{"formula": "triclinic TlGa5O6H6F12", "sg": "#2", "case": "(010) slab", "xc": "ML-r²SCAN", "ionisation energy [eV]": 8.5}
{"formula": "cubic CuO", "sg": "#225", "case": "(100) slab", "xc": "ML-r²SCAN", "ionisation energy [eV]": 5.0}